Properties predicted by machine learning for materials that may not exist

We ran ML-r2SCAN with HSE06's shift on amorphous Si21Se76Te3 (remark: a learned potential made the glass; this method failed a lab check) and found that its predicted Tauc bandgap Eg is 1.71 eV.